These calculated values have been blurred a little, so none is exact

At the approximate HSE06 level, a single Zr atom replacing Ga in the first coordination shell of Zn substituting for Ga in β-Ga2O3 shows a fixed-charge binding energy (q = 0) of 0.41 eV.